Output of a DFT surrogate for possibly hypothetical materials (not first-principles results)

With ML-DFT (r2SCAN), we obtain for a CdPb/SiO2 stack (remark: a learned potential made the glass) a unrelaxed work of separation of 0.04 J/m².

With ML-DFT (r2SCAN), we obtain for an Au3Mo/HfO2 stack (remark: a learned potential made the glass) a unrelaxed work of separation of 0.90 J/m².